{"compound": "rhombohedral BaRuB₂O₆(112̄6)", "space_group": "R3̄", "method": "an ML model of the study of adsorption in HSE06+D4 (starting from r²SCAN's structures)", "adsorption energy ΔE_H calculated with HSE06+D4 [eV]": -0.9}
{"compound": "tetragonal Rh₂Ru₂Pd₅Hf₃La₃(112)", "space_group": "I4̄", "method": "ML-RPBE", "energy of oxygen adsorption with the revised Perdew–Burke–Ernzerhof (RPBE) functional [eV]": -1.6}
{"compound": "cubic CuP₂S₄(100)", "space_group": "Fd3̄m", "method": "ML-r2SCAN", "E_ads of H₂O (r2SCAN) [eV]": -0.4}
{"compound": "rhombohedral PtZrSe₂(123̄2)", "space_group": "R3m", "method": "ML-RPBE", "OH adsorption energy (RPBE) [eV]": -0.4}
{"compound": "tetragonal ZrY₂Na₇(001)", "space_group": "P4/mmm", "method": "ML-RPBE", "energy of hydrogen adsorption with the revised Perdew–Burke–Ernzerhof (RPBE) functional [eV]": -0.1}
{"compound": "ZrCuPd", "space_group": "Amm2", "system": "(001) surface", "method": "ML-r2SCAN", "E_ads of OH (r2SCAN) [eV]": -1.8}
{"compound": "rhombohedral NbBiBa₂O₆(0001)", "space_group": "R3̄", "method": "ML-RPBE", "energy of hydrogen adsorption with the revised Perdew–Burke–Ernzerhof (RPBE) functional [eV]": 0.3}
{"compound": "orthorhombic W₂₇PdCo₂₁Al₂₀Se₂(131)", "space_group": "Cmmm", "method": "ML-RPBE", "energy of oxygen adsorption with the revised Perdew–Burke–Ernzerhof (RPBE) functional [eV]": -1.4}
{"compound": "Ba2Mg2Zn", "space_group": "C2/c", "system": "(010) surface", "method": "an ML model of the study of adsorption in HSE06 (starting from r²SCAN's structures)", "hybrid-DFT (HSE06) adsorption energy for *S [eV]": -3.0}
{"compound": "orthorhombic NiCaGe₃(131)", "space_group": "Cmmm", "method": "ML-r2SCAN", "DFT-r2SCAN adsorption energy of atomic hydrogen [eV]": -0.3}
{"compound": "rhombohedral La₅Se₄I(101̄7)", "space_group": "R3̄m", "method": "ML-r2SCAN", "E_ads of CO (r2SCAN) [eV]": -1.3}
{"compound": "tetragonal Ga₉Au₂Sm(110)", "space_group": "I4₁/amd", "method": "ML-RPBE", "energy of hydrogen adsorption with the revised Perdew–Burke–Ernzerhof (RPBE) functional [eV]": 0.1}
{"compound": "cubic TiSr₄O₆(100)", "space_group": "Fm3̄m", "method": "an ML model of the study of adsorption in HSE06 (starting from r²SCAN's structures)", "hybrid-DFT (HSE06) adsorption energy for *F [eV]": 0.1}
{"compound": "monoclinic Al₃Ga₂Ba₄(001)", "space_group": "C2/m", "method": "an ML model of the study of adsorption in HSE06+D4 (starting from r²SCAN's structures)", "adsorption energy ΔE_S calculated with HSE06+D4 [eV]": -2.9}
{"compound": "tetragonal Y₄FeGe₈PdPt₂(001)", "space_group": "I4mm", "method": "ML-RPBE", "energy of hydrogen adsorption with the revised Perdew–Burke–Ernzerhof (RPBE) functional [eV]": -0.2}
{"compound": "tetragonal HgLa₂C₂(101)", "space_group": "I4/mmm", "method": "ML-RPBE", "energy of oxygen adsorption with the revised Perdew–Burke–Ernzerhof (RPBE) functional [eV]": -1.4}
{"compound": "trigonal Ti₃Hf₂N₄(101̄2)", "space_group": "P3̄m1", "method": "an ML model of the study of adsorption in HSE06 (starting from r²SCAN's structures)", "energy of adsorption of H₂O from the Heyd–Scuseria–Ernzerhof (HSE06) functional [eV]": -1.1}
{"compound": "Pm3Au5", "space_group": "P-62m", "system": "(11-21) surface", "method": "an ML model of the study of adsorption in HSE06+D4 (starting from r²SCAN's structures)", "HSE06-D4 adsorption energy of CO [eV]": -1.3}
{"compound": "cubic HgLi(111)", "space_group": "Fd3̄m", "method": "ML-RPBE", "energy of nitrogen adsorption with the revised Perdew–Burke–Ernzerhof (RPBE) functional [eV]": 1.4}
{"compound": "hexagonal Ir₂V(112̄2)", "space_group": "P6₄22", "method": "ML-r2SCAN", "DFT-r2SCAN adsorption energy of atomic fluorine [eV]": -1.5}
{"compound": "tetragonal Hf₄Sc₄U(130)", "space_group": "I4/m", "method": "ML-r2SCAN", "DFT-r2SCAN adsorption energy of atomic chlorine [eV]": -3.1}
{"compound": "trigonal PtLi₂S₃(101̄0)", "space_group": "P3̄1m", "method": "an ML model of the study of adsorption in HSE06 (starting from r²SCAN's structures)", "hybrid-DFT (HSE06) adsorption energy for *H [eV]": -0.1}
{"compound": "orthorhombic GaTi₄S₂(010)", "space_group": "Cmcm", "method": "an ML model of the study of adsorption in HSE06+D4 (starting from r²SCAN's structures)", "adsorption energy ΔE_Cl calculated with HSE06+D4 [eV]": -2.7}
{"compound": "tetragonal Zn₄MnNi₃(111)", "space_group": "P4/mmm", "method": "ML-r2SCAN", "E_ads of CH₃ (r2SCAN) [eV]": 0.5}